Estimates, from a fitted model

Columns: ML-estimated index n; ML-estimated bandgap [eV]; ML-estimated enthalpy of formation [eV/at.]; ML-estimated shear modulus [GPa]
Ba3Li6La2Cl8O23 is 1.63, 6.79, -1.47, 18
Yb1.98Fe0.02Ti2O7 (Fd-3m) is 2.21, 3.39, -3.56, 100
Dy2YTa3B2O15 is 2.02, 4.65, -3.35, 73
Sb₁.₂₅P₀.₇₅Te₃ is 4.44, 0.55, -0.09, 17
VHoBaCO₇ is 1.84, 3.30, -2.81, 31
CdKSF is 1.92, 3.41, -1.81, 23
rubidium lead fluoride is 1.58, 4.65, -2.58, 13
CoTl₃Br₅ is 2.16, 2.76, -0.83, 7.2
Gd₁.₉₇Y₀.₀₃O₃ is 1.99, 5.47, -3.79, 59
BiGaSe₃ (Pnma, No. 62) is 3.39, 1.24, -0.51, 16
Fe2(SeO4)3 is 1.91, 2.36, -1.01, 30
NaKSC₂O₅ is 1.55, 4.46, -1.60, 13
Cu₂Cs₂O₃ is 1.98, 1.56, -1.17, 14
Rh₂Ca₂O₅ is 2.57, 1.44, -2.03, 60
Fe₅Sm₃O₁₂ is 2.23, 1.91, -2.56, 70
NiCS₃ is 2.68, 1.69, -0.22, 24
S₂I₂O₅ is 1.78, 3.71, -0.97, 6.8
Na6Se2ClO8F is 1.48, 5.19, -1.78, 17
Mg₂Ti₀.₄Si₀.₆O₄ is 1.80, 4.26, -3.16, 80
platinum(II) bromide is 2.57, 1.87, -0.32, 9
Zn2CS4 is 2.14, 3.45, -0.50, 15
K2BH4BrO4 is 1.53, 5.87, -1.71, 16
terbium(III) selenide is 3.10, 1.77, -2.11, 34
Nb₀.₆Ta₀.₄BO₄ is 2.25, 4.42, -2.90, 150
Mg₂K₂Se₃O₁₂ is 1.60, 5.11, -1.66, 26
FeH2SeO5 is 1.86, 2.65, -1.13, 25
NdFeWO6 is 2.25, 2.11, -2.59, 59
Mn₂Fe₂BaO₈ is 2.33, 1.46, -2.09, 47
Rb2Pt3O4 is 2.29, 1.66, -0.93, 17
Cd₂Si₃H₁₇Br₆N₃ is 1.76, 4.30, -0.48, 6.8
potassium calcium fluoride is 1.38, 10.86, -3.74, 28
cerium(IV) germanate is 2.21, 2.91, -2.84, 64